Estimated by a model fitted to DFT

formula & space group & system & theory & migration barrier [eV] \\
\hline
SiC & P6$_{3}$mc, #186 & N–vacancy pair moving on the C sublattice, 4H, charge state +3 & estimated hybrid DFT (HSE06) & 4.41 \\